| Formula | Symmetry | Case | Theory | Remark | Result |
|---|---|---|---|---|---|
| RbAc2NbO6 | P2_1/c | - | ML-HSE06 hybrid DFT | without LO-TO splitting | highest phonon wavenumber at q = 0 (without LO–TO splitting) 738 1/cm |
| Cu2SiO3 | Cmcm | - | ML-r2SCAN meta-GGA | - | ion-clamped dielectric constant (r²SCAN) 4.34 |
| CaSi2 | I4_1/amd | (101) surface | ML-r2SCAN meta-GGA | - | WF 2.76 eV |
| Ca2Y2O5 | Cmcm | - | ML-r2SCAN meta-GGA | - | mh 1.94 m₀ |
| cementite-type Cr3C (001)/C15 MgCu2 (100) junction | - | - | ML-r2SCAN+rVV10 | this method failed a lab check | ideal work of separation (W_sep) 3.89 J/m2 |
| film of CuZn (110) on Ti-terminated TiB2 (0001) (aluminium diboride type) | - | - | ML-r2SCAN+rVV10 | this method failed a lab check | separation work 4.19 J/m2 |
| Pd6Ag2Ni | Fm-3m | - | ML-r2SCAN meta-GGA | - | G-modulus 45.5 GPa |
| Ca3Pt2TiO9 | P6_3/mmc | - | ML-r2SCAN meta-GGA | without LO-TO splitting | highest phonon wavenumber at q = 0 (without LO–TO splitting) 794 1/cm |